Machine-learning estimates for possibly hypothetical materials (not first-principles results).

## Ti2GePd3O12 [P2/c], (110) surface, from the bulk band edges
ML-hybrid DFT (HSE06) results
valence band maximum below the vacuum level: 8.63 eV

## HfV2O7 [Pa-3], Al on Hf's site
ML-hybrid DFT (HSE06) results
remark: further charges may be stable
(-/0) level relative to the valence band maximum: 0.86 eV

## Ag2UO2(GdO3) [Cmcm, orthorhombic], (1 0 0) surface plane
an ML model of the study of adsorption in HSE06+D4 (starting from r²SCAN's structures) results
adsorption energy E_ads of CO calculated using HSE06 with the D4 dispersion correction: -0.56 eV

## PS2 [P21], Pt on P's site
an ML model of the study of a defect (r²SCAN+rVV10, against HSE06's band edges) results
remark: further charges may be stable
formation energy of the defect with the Fermi level at mid-gap, under growth conditions that favour it: 1.82 eV

## P42/nmc ZrO2(100) on Fm-3m SrTe(100)
ML-r²SCAN+rVV10 results
remark: this method failed a lab check
ideal work of separation (W_sep): 0.76 J/m2

## NiAl (110) on a scheelite-structured CaMoO4 (001) substrate
ML-r²SCAN+rVV10 results
remark: this method failed a lab check
separation work: 0.63 J/m2

## NaLiZn2As2 [I-42d, tetragonal], at 300 K
ML-DFT (r2SCAN) results
lattice thermal conductivity without isotope scattering: 2.39 W/m-K

## WSe2 (tungsten(IV) selenide) [P63/mmc, hexagonal], V_{W}^0, W-rich
ML-r²SCAN+rVV10 results
energy of formation: 5.42 eV

## K9Np2PaBr14Cl7 [Cm], (001) surface, from the bulk band edges
ML-r²SCAN+rVV10 results
valence band maximum below the vacuum level: 4.54 eV

## Ag2GeO3 (010) deposited on ScTaO4 (010)
ML-r²SCAN+rVV10 with HSE06 band edges results
band offset VBM(film) − VBM(substrate): 1.49 eV

## Y2RhGa3 [Cm, monoclinic]
ML-DFT (r2SCAN) results
bulk modulus B: 92 GPa

## Ti5Mn3Al2N9 [Pm-3m, cubic]
ML-DFT (r2SCAN) results
predicted band gap: 0.00 eV